# Surrogate-model predictions for real and hypothetical materials (not calculations)

HfAgSe2 (C2/m), T = 300 K | ML-DFT-r2SCAN | median τ of heat-carrying phonons 4 ps
scandium niobate (ScNbO4) (C2/m) | ML-DFT-r2SCAN | Debye temperature θ_D from the average phonon frequency 728 K
GaYO3 (P63/mmc) | ML-DFT-r2SCAN | high-frequency polarizability α_∞ 7 Å³ per formula unit
Ga2GeO4F2 (Pnma) | ML-DFT-r2SCAN | electron effective mass for density of states calculations 0.3 m_e